Estimated by a model fitted to DFT

At the ML-estimated DFT-HSE06 level, Fe migration by the interstitial mechanism in Sc2O3 (space group Ia-3) (bixbyite, charge +3) shows a migration barrier of 1.56 eV.
According to ML-estimated DFT-HSE06, Fe<sub>i</sub> diffusion in tin oxide SnO<sub>2</sub> (space group P4<sub>2</sub>/mnm, No. 136) (rutile, charge state +2) has a migration barrier of 0.71 eV.
At the ML-DFT-r2SCAN level, Mo migration by the interstitial mechanism in Al2O3 (space group C2/m) (θ-phase, charge +4) shows a migration barrier of 1.67 eV.
According to surrogate DFT-HSE06, Mo migration by the interstitial mechanism in TiO2 (space group P42/mnm) (rutile, charge +6) has a migration barrier of 1.33 eV.
At the ML-DFT-HSE06 level, Cr<sub>i</sub> diffusion in SiC (space group P6<sub>3</sub>mc, No. 186) (4H, charge state +2) shows a migration barrier of 3.33 eV.
At the estimated DFT-r2SCAN level, vacancy-mediated Au diffusion on the Nb sublattice in Nb (space group Im-3m, No. 229) (bcc) shows a migration barrier of 1.26 eV.
At the estimated DFT-HSE06 level, Sn<sub>i</sub> diffusion in zinc selenide ZnSe (space group F-43m, No. 216) (zinc-blende, charge state 0) shows a migration barrier of 0.72 eV.
At the ML-estimated DFT-HSE06 level, Mn<sub>i</sub> diffusion in cadmium telluride CdTe (space group F-43m, No. 216) (zinc-blende, charge state +3) shows a migration barrier of 0.83 eV.